Estimated by a model fitted to DFT

Formula & Case & Functional & Result \\
\hline
α-quartz SiO₂ & complex formed by interstitial K and interstitial Cu & ML-predicted HSE06 hybrid DFT & binding energy (positive if they attract) (between neutral defects) 4.17 eV \\
monoclinic HfO₂ & complex formed by a Ba-for-Hf substitution and an Ag-for-Hf substitution & surrogate HSE06 hybrid DFT & binding energy (positive if they attract) (between neutral defects) 1.52 eV \\
sapphire (Al₂O₃) & complex formed by interstitial Cu and a F-for-O substitution & surrogate HSE06 hybrid DFT & binding energy (positive if they attract) (F_O(-1) + Cu_i(-1) → F_O–Cu_i(-2)) 1.68 eV \\
Si & complex formed by interstitial O and interstitial Cr & ML-HSE06 hybrid DFT & binding energy (positive if they attract) (Fermi level at the valence band's top) 0.53 eV \\
4H-SiC & complex formed by a Na-for-C substitution and a Lu-for-C substitution & estimated HSE06 hybrid DFT & binding energy (positive if they attract) (between neutral defects) 2.46 eV \\
GaN & complex formed by a N monovacancy and a Mo-for-Ga substitution & surrogate HSE06 hybrid DFT & binding energy (positive if they attract) (Fermi level at the conduction band's bottom) 2.18 eV \\